{"formula": "CuTaO2N", "sg": "#2", "xc": "ML-HSE06 with spin-orbit coupling where it matters, over all directions", "electron effective mass [m₀]": 2.56}
{"formula": "C13H18Ba4O", "sg": "#2", "xc": "ML-r2SCAN+rVV10", "electron effective mass [m₀]": 2.61}
{"formula": "FrAgCoS2", "sg": "#119", "xc": "ML-r2SCAN meta-GGA", "electron effective mass [m₀]": 3.6}
{"formula": "Ba4Ca2Hf9Fe2O27", "sg": "#129", "xc": "ML-r2SCAN meta-GGA", "electron effective mass [m₀]": 17.6}
{"formula": "YbSc3(BO3)4", "sg": "#2", "xc": "ML-r2SCAN meta-GGA", "electron effective mass [m₀]": 41}
{"formula": "RbCu2TaTe4", "sg": "#28", "xc": "ML-r2SCAN meta-GGA", "electron effective mass [m₀]": 1.52}
{"formula": "Rb3Sr2WO6", "sg": "#12", "xc": "ML-r2SCAN meta-GGA", "electron effective mass [m₀]": 1.93}
{"formula": "Rb2NaGaPdF8", "sg": "#2", "xc": "ML-r2SCAN meta-GGA", "electron effective mass [m₀]": 17.0}
{"formula": "Pu2Fe3PtI18", "sg": "#4", "xc": "ML-r2SCAN+U+rVV10", "electron effective mass [m₀]": 16.9}
{"formula": "AgTaF6", "sg": "#2", "xc": "ML-r2SCAN meta-GGA", "electron effective mass [m₀]": 3.7}
{"formula": "Ca2LaNbO6", "sg": "#14", "xc": "ML-r2SCAN meta-GGA", "electron effective mass [m₀]": 1.31}
{"formula": "C11H20AtClN2", "sg": "#15", "xc": "ML-r2SCAN+rVV10", "electron effective mass [m₀]": 4.2}
{"formula": "PbTm2Nb2O9", "sg": "#36", "xc": "ML-r2SCAN meta-GGA", "electron effective mass [m₀]": 2.35}
{"formula": "ordered RbSr0.5Ca0.5As", "sg": "#115", "xc": "ML-r2SCAN+rVV10", "electron effective mass [m₀]": 0.257}
{"formula": "Mg5O4(OH)2", "sg": "#164", "xc": "ML-r2SCAN+rVV10", "electron effective mass [m₀]": 0.48}
{"formula": "Sc2H4Te", "sg": "#166", "xc": "ML-r2SCAN meta-GGA", "electron effective mass [m₀]": 0.85}
{"formula": "Rb2Cu2HfS4", "sg": "C222", "xc": "ML-r2SCAN+rVV10", "electron effective mass [m₀]": 0.57}
{"formula": "Ba3WO6", "sg": "#12", "xc": "ML-r2SCAN meta-GGA", "electron effective mass [m₀]": 0.83}
{"formula": "C13H13ClN2OS", "sg": "P-1", "xc": "ML-r2SCAN+rVV10", "electron effective mass [m₀]": 6.2}
{"formula": "Li2LaAsO", "sg": "#123", "xc": "ML-r2SCAN meta-GGA", "electron effective mass [m₀]": 0.214}
{"formula": "Cs3B3O4(OH)4·2H2O", "sg": "#36", "xc": "ML-r2SCAN meta-GGA", "electron effective mass [m₀]": 0.51}
{"formula": "Ba2EuNbO6", "sg": "#15", "xc": "ML-r2SCAN meta-GGA", "electron effective mass [m₀]": 8.0}
{"formula": "MgIn2SiP4", "sg": "#7", "xc": "ML-r2SCAN+rVV10", "electron effective mass [m₀]": 0.40}
{"formula": "Cs6Tb3In2Bi9S24", "sg": "#160", "xc": "ML-r2SCAN+rVV10", "electron effective mass [m₀]": 0.37}